Output of a DFT surrogate

La2O4Sr (I-42d)
functional: ML-r2SCAN meta-GGA
remark: without LO-TO splitting
top zone-centre optical mode: 470 1/cm

Li2MnO6Te (R3)
functional: ML-r2SCAN+U
remark: without LO-TO splitting
top zone-centre optical mode: 731 1/cm

Li5Mg3Zn2Br6Cl9 (P222)
functional: ML-r2SCAN meta-GGA
remark: without LO-TO splitting
top zone-centre optical mode: 406 1/cm

Ca2S7SrTi2 (I4/mmm)
functional: ML-r2SCAN meta-GGA
remark: without LO-TO splitting
top zone-centre optical mode: 406 1/cm

BF3OSr (P21/c)
functional: ML-r2SCAN meta-GGA
remark: without LO-TO splitting
top zone-centre optical mode: 1223 1/cm

AgGaMg2Te4 (I-42m)
functional: ML-HSEsol
remark: without LO-TO splitting
top zone-centre optical mode: 262 1/cm

BaPd2Se3 (P41212)
functional: ML-r2SCAN meta-GGA
remark: without LO-TO splitting
top zone-centre optical mode: 270 1/cm

MgZnS2 (Pmc21)
functional: ML-r2SCAN+rVV10
remark: without LO-TO splitting
top zone-centre optical mode: 368 1/cm

barium aluminate (BaAl2O4) (P63)
functional: ML-r2SCAN meta-GGA
remark: without LO-TO splitting
top zone-centre optical mode: 937 1/cm

Li6Pu2O7 (Pc)
functional: ML-r2SCAN meta-GGA
remark: without LO-TO splitting
top zone-centre optical mode: 660 1/cm

Cu6InP3 (P4/nmm)
functional: ML-r2SCAN+rVV10
remark: without LO-TO splitting
top zone-centre optical mode: 376 1/cm

GeHgNa2S3Se (Pmn21)
functional: ML-r2SCANh
remark: without LO-TO splitting
top zone-centre optical mode: 393 1/cm

GeHf3O8 (I-42m)
functional: ML-r2SCANh
remark: without LO-TO splitting
top zone-centre optical mode: 782 1/cm

S2SeSr3 (P-3m1)
functional: ML-r2SCAN+rVV10
remark: without LO-TO splitting
top zone-centre optical mode: 250 1/cm

CaO6RhSr3 (R-3c)
functional: ML-r2SCAN meta-GGA
remark: without LO-TO splitting
top zone-centre optical mode: 590 1/cm

AlCo2Fe2Ga4Sc (Fdd2)
functional: ML-r2SCAN meta-GGA
remark: without LO-TO splitting
top zone-centre optical mode: 356 1/cm

FeGaO6Te (P42nm)
functional: ML-r2SCAN+U
remark: without LO-TO splitting
top zone-centre optical mode: 786 1/cm

SrYb2Nb4Tl2O15 (Pnma)
functional: ML-r2SCAN meta-GGA
remark: without LO-TO splitting
top zone-centre optical mode: 899 1/cm

Ca2Ge3O8 (C2/m)
functional: ML-r2SCAN meta-GGA
remark: without LO-TO splitting
top zone-centre optical mode: 732 1/cm

La3MoO6 (R-3)
functional: ML-r2SCAN meta-GGA
remark: without LO-TO splitting
top zone-centre optical mode: 574 1/cm

CaTe2F10 (C2/c)
functional: ML-r2SCAN+rVV10
remark: without LO-TO splitting
top zone-centre optical mode: 627 1/cm

F2I2O6Pd (P-3)
functional: ML-r2SCAN+rVV10
remark: without LO-TO splitting
top zone-centre optical mode: 825 1/cm

cesium hexafluorophosphate (CsPF6) (P-31c)
functional: ML-r2SCAN meta-GGA
remark: without LO-TO splitting
top zone-centre optical mode: 847 1/cm

Mn5Sc2 (P1)
functional: ML-r2SCAN meta-GGA
remark: without LO-TO splitting
top zone-centre optical mode: 297 1/cm